# A fitted model's guesses for known or invented materials (not simulated directly)

We ran ML-r2SCAN on amorphous Fe74N9Nb17 (remark: a learned potential made the glass) and found that its density is 7.78 g/cm³.
We ran ML-r2SCAN+rVV10 on amorphous Si85Al15 oxide (remark: a learned potential made the glass) and found that its density is 2.28 g/cm³.
We ran ML-r2SCAN on amorphous Co55B34P11 (remark: a learned potential made the glass) and found that its density is 7.30 g/cm³.
We ran ML-r2SCAN+rVV10 on amorphous Al44In16Se40 (remark: a learned potential made the glass) and found that its density is 4.12 g/cm³.
When amorphous Al0.73Mg0.17La0.1O1.415 is calculated with ML-r2SCAN+rVV10 (remark: a learned potential made the glass), the density is 3.54 g/cm³.
When amorphous Zn0.89Ge0.11O1.11 is calculated with ML-r2SCAN+rVV10 (remark: a learned potential made the glass), the density is 5.37 g/cm³.
We ran ML-r2SCAN+rVV10 on amorphous Al70Y20Hf10 oxide (remark: a learned potential made the glass) and found that its density is 4.42 g/cm³.
We ran ML-r2SCAN+rVV10 on amorphous Si59Zr41 oxide (remark: a learned potential made the glass) and found that its density is 3.43 g/cm³.
We ran ML-r2SCAN+rVV10 on amorphous Ge40Sb31Se29 (remark: a learned potential made the glass) and found that its density is 5.34 g/cm³.
When amorphous Ti0.55Sc0.24Nb0.15Al0.06O1.925 is calculated with ML-r2SCAN+rVV10 (remark: a learned potential made the glass), the density is 4.06 g/cm³.
We ran ML-r2SCAN+rVV10 on amorphous Si38P62 (remark: a learned potential made the glass) and found that its density is 2.90 g/cm³.
We ran ML-r2SCAN+rVV10 on amorphous Ta90Mg10 oxynitride with 68% N (remark: a learned potential made the glass) and found that its density is 8.91 g/cm³.
We ran ML-r2SCAN+rVV10 on amorphous Ba0.37Ge0.38Sn0.25O1.63 (remark: a learned potential made the glass) and found that its density is 5.24 g/cm³.
We ran ML-r2SCAN+rVV10 on amorphous HfLaOxNy (Hf:La = 87:13, O:N = 85:15) (remark: a learned potential made the glass) and found that its density is 9.18 g/cm³.
We ran ML-r2SCAN+rVV10 on amorphous Zr44Ge41Hf15 oxide (remark: a learned potential made the glass) and found that its density is 5.53 g/cm³.
We ran ML-r2SCAN+rVV10 on amorphous P0.6Hf0.22Ta0.18O2.39 (remark: a learned potential made the glass) and found that its density is 4.57 g/cm³.
We ran ML-r2SCAN+rVV10 on amorphous Zr0.8Mg0.2O1.8 (remark: a learned potential made the glass) and found that its density is 5.16 g/cm³.
When amorphous Te0.55Bi0.24W0.21O2.09 is calculated with ML-r2SCAN+rVV10 (remark: a learned potential made the glass), the density is 6.54 g/cm³.
We ran ML-r2SCAN+rVV10 on amorphous Pt65Si19La16 oxynitride with 33% N (remark: a learned potential made the glass) and found that its density is 7.80 g/cm³.
When amorphous Co4Ni48Ti26Zr22 is calculated with ML-r2SCAN (remark: a learned potential made the glass), the density is 7.17 g/cm³.
When amorphous S69Sb31 is calculated with ML-r2SCAN+rVV10 (remark: a learned potential made the glass), the density is 3.68 g/cm³.
When amorphous Sn51As29Ge20 oxide is calculated with ML-r2SCAN+rVV10 (remark: a learned potential made the glass), the density is 5.35 g/cm³.
When amorphous B32Mo22W46 is calculated with ML-r2SCAN (remark: a learned potential made the glass), the density is 14.22 g/cm³.
When amorphous Zr42Si19B25Ni14 is calculated with ML-r2SCAN (remark: a learned potential made the glass), the density is 6.02 g/cm³.